Estimates for ideal, clean interfaces

Crystal & Theory & Remark & Work of separation W_sep [J/m^2] \\
\hline
Y2C(0001) on top of ZnTe(100) & ML-r2SCAN+rVV10 & this method failed a lab check: work of separation & 1.87 \\
NbP(001) on top of Fe4N(100) & ML-r2SCAN+rVV10 & - & 4.47 \\
Fd-3m SrPd2(100) on Pm-3m VIr3(100) & ML-r2SCAN+rVV10 & - & 3.93 \\
Ta(100) on top of RuSb2(101) & ML-r2SCAN+rVV10 & this method failed a lab check: work of separation & 3.53 \\